Q: What does ML-r2SCAN+D4 give for Sc$_{5}$SiS$_{4}$ (No. 87)?
A: The bulk modulus K is 98 GPa.

Q: What does ML-r2SCAN+rVV10 give for TlTi$_{2}$C MAX phase?
A: The bulk modulus K is 142 GPa.